{"compound": "Cs2RbK2CuSb2", "space_group": "R-3m", "system": "(0001) surface", "method": "ML-r2SCAN+rVV10", "surface formation energy [J/m²]": 0.3}
{"compound": "Si9Bi2B3Sb6", "space_group": "R-3m", "system": "(0001) face", "method": "ML-r²SCAN", "surface formation energy [J/m²]": 0.1}
{"compound": "Ti15HfSr8Ba8S48", "space_group": "I4mm", "system": "(112) face", "method": "ML-r²SCAN", "surface formation energy [J/m²]": 0.5}
{"compound": "CePb3LiSe4Cl3", "space_group": "P6_3", "system": "(10-10) face", "method": "ML-r²SCAN", "surface formation energy [J/m²]": 0.2}
{"compound": "Au3Ga", "space_group": "Pm-3m", "system": "(111) face", "method": "ML-r²SCAN", "surface formation energy [J/m²]": 0.6}
{"compound": "Hg3Te2Se", "space_group": "P3m1", "system": "(10-10) face", "method": "ML-r2SCAN+rVV10", "surface formation energy [J/m²]": 0.3}
{"compound": "Y3Sb2Se", "space_group": "P-3m1", "system": "(11-22) face", "method": "ML-r2SCAN+rVV10", "surface formation energy [J/m²]": 0.9}
{"compound": "In12Ga11Si2P23", "space_group": "Pm", "system": "(010) surface", "method": "ML-r²SCAN", "surface formation energy [J/m²]": 0.7}
{"compound": "Re4Tl2RbKO16", "space_group": "Pm", "system": "(11-1) face", "method": "ML-r²SCAN", "surface formation energy [J/m²]": 0.2}
{"compound": "NbRh4Zn5", "space_group": "Cmmm", "system": "(021) surface", "method": "ML-r²SCAN", "surface formation energy [J/m²]": 1.9}
{"compound": "BiHg2Pt", "space_group": "Cmce", "system": "(001) face", "method": "ML-r²SCAN", "surface formation energy [J/m²]": 0.4}
{"compound": "Bi2In2NaF15", "space_group": "Pm-3m", "system": "(100) face", "method": "ML-r2SCAN+rVV10", "surface formation energy [J/m²]": 0.3}